Estimates, from a fitted model

# ML-estimated workfunction [electronvolts]; ML-estimated mean atomic volume [Å³]; ML-estimated thermal conductivity [W m⁻¹ K⁻¹]
Lu2Zn, 3.52 23.9 15
Sr8Ga14.3Si31.7, 3.87 20.5 13
SeBi2S2, 5.32 26.5 1.0
NdInS3, 4.90 22.2 1.1
P0.98As0.02, 4.41 20.0 17
BeSiP2, 5.24 16.54 65
TlSe0.94Te0.06, 5.06 28.6 0.35
B2Au0.04Pt0.96, 5.13 9.72 29
Eu5Zr3S12, 4.20 22.3 1.4
Zn0.6Rh0.4, 4.54 13.86 63
LaCu, 2.86 24.4 20
monoclinic MnAsSe3 (space group C2/m), 5.14 23.7 3.3
Au0.1Ti0.9, 4.09 17.27 8
BaCuO2, 3.97 16.12 2.8
La0.64Ce0.36PtMg, 2.74 23.0 10
LuC3N3, 4.83 17.51 5.7
HfAg, 4.34 19.26 43
Y2N, 2.83 20.4 18
Na2Cl29, 5.71 27.8 1.2
Ba12SnSe10S3, 3.31 33.9 1.3
Y5Cr2, 3.18 26.4 2.0
cubic FeNi2 (space group Fd-3m), 4.64 11.35 120
La0.3Ca0.7B6, 2.60 10.00 25